Provenance: each value below was estimated by a machine-learned model emulating the named method, and none was calculated or measured. Some random noise has been added.

Based on ML-predicted r2SCAN, the segregation energy (best interface site versus semiconductor bulk, negative values favour pile-up) for an extra C atom between lattice sites at the interface of ZrGe2 on Ge(001) (remark: an idealized interface) is estimated at -3.22 eV.
At the ML-predicted r2SCAN level, the best-site segregation energy for interstitial Cu sitting between the VPd3 film and the SiGe(001) surface (remark: an idealized interface) is -1.95 eV.
When P substituting for Si at the interface of Si(111) with an overlayer of Zn (remark: an idealized interface) is treated with ML-predicted r2SCAN, the interface segregation energy (lowest-energy interface site minus semiconductor bulk site) is about -0.89 eV.
ML-predicted r2SCAN | In on the Si sublattice at the interface between La (fcc) and Si(110) (remark: an idealized interface) | dopant segregation energy | -1.63 eV
